Estimated by a model fitted to DFT

compound & functional & interface separation energy [J/m²] \\
\hline
F-43m InAs(111)A on Fm-3m Na2Se(111) & ML-estimated r²SCAN+rVV10 & 0.38 \\
trigonal TiTe$_{2}$(0001)/tetragonal CuAl$_{2}$(211) junction & ML-estimated r²SCAN+rVV10 & 0.8 \\
fcc Au(100)/fcc Pb(111) junction & ML-estimated r²SCAN+rVV10 & 1.97 \\
cubic ZnGa$_{2}$O$_{4}$(111)/rhombohedral RbDyO$_{2}$(0001) junction & ML-estimated r²SCAN+rVV10 & 1.38 \\